Machine-learning estimates, not calculations

| Crystal | Case | Theory | Migration barrier [eV] |
|---|---|---|---|
| bulk 2H-WS₂ | vanadium diffusing interstitially, net charge 0 | surrogate r2SCAN | 1.35 |